1. Ga2AsP/HfxSi1−xO2 (x = 0.7) interface: ML-r2SCAN with hybrid band edges (remark: a learned potential made the glass; this method failed a lab check) ΔEc (insulator minus the semiconductor) 2.1 eV
2. K3InF6(1 1 -1) slab [P2_1/c]: ML-r2SCAN surface energy 0.4 J m-2
3. ZnS2O6·6H2O [P-1]: ML-r2SCAN electron effective mass 0.6 m_0
4. non-crystalline In2O3-MgO-B2O3-SiO2 (molar ratio 55.4:24.8:9.9:9.9): ML-r2SCAN (remark: a learned potential made the glass) static dielectric constant ε0 14
5. Sr5As3F [I4/mcm], temperature: 300 K: ML-r2SCAN+rVV10 monoisotopic lattice thermal conductivity 0.9 W/mK
6. CuGa5Se8 [P-42m]: ML-r2SCAN bulk modulus B0 44 GPa
7. CuMnGaSe3(0 0 1) slab [I-42d]: ML-r2SCAN+rVV10 ionisation energy 5.6 eV
8. Cs4HfO4 [P2_1/c]: ML-r2SCAN+U estimated VBM–CBM gap 3.4 eV
9. Mg5RhCd4Si10P20 [I-4]: ML-G0W0 with spin-orbit coupling estimated VBM–CBM gap 1.1 eV
10. Ge/Si0.15625Ge0.84375 on InP(001): ML-HSE06+SOC (remark: this method failed a lab check) hole barrier from the first layer into the second layer 0.1 eV
11. Ru8Pt [I4/mmm]: ML-r2SCAN intraband plasma frequency 6.8 eV
12. BaBi3O7 [Pnma]: ML-r2SCAN estimated VBM–CBM gap 0.0 eV
13. K2LaYSe4 [P2/m]: ML-r2SCAN+rVV10 electron effective mass 0.6 m_0
14. Sm3Ga2Mg3(1 3 0) slab [Cmcm]: ML-r2SCAN WF 3.4 eV
15. body-centered cubic Nb, dilute Y impurity: ML-r2SCAN heat of solution with respect to the pure elemental solute 1.5 eV
16. Mn6Cr8Ga6Ni3B7 [P-3m1]: ML-r2SCAN bulk modulus B0 144 GPa
17. Tc dissolved in Ag at 600 K: ML-r2SCAN free energy change per solute atom on segregation from the bulk to grain boundaries 0.0 eV
18. Y(0001) on Re-ended ReB2(0001) (rhenium diboride structure): ML-r2SCAN+rVV10 (remark: this method failed a lab check) ideal work of separation (W_sep) 3.5 J m-2
19. KMgSb [P4/nmm]: ML-r2SCAN+rVV10 (remark: without LO-TO splitting) top zone-centre optical mode 268 cm⁻¹
20. Fe [Fm-3m], dilute Mg impurity: ML-r2SCAN heat of solution with respect to the pure elemental solute 1.1 eV
21. MgAgAl4 [Cmcm], Al and Mg on each other's sites, charge: 0: ML-r2SCAN E_f (close antisite pair) 0.5 eV
22. BaRaCoBiO5 [P312]: ML-r2SCAN+U E_form -2.0 eV atom⁻¹
23. Ti2SIn [Cmcm], (001) surface: ML-r2SCAN surface energy 1.2 J m-2
24. RhPSe [P2_13], N_Se: ML-HSE06 (remark: further charges may be stable) E(0/+) - E_VBM 0.3 eV